{"formula": "Zn(0001) on AlF3(11−20) (rhombohedral trifluoride structure)", "xc": "ML-r2SCAN+rVV10 with HSE06 band edges", "Schottky barrier height for electrons [eV]": 1.31}
{"formula": "Ni(001) on top of LaOBr(001)", "xc": "ML-r2SCAN+rVV10 with HSE06 band edges", "Schottky barrier height for electrons [eV]": 1.42}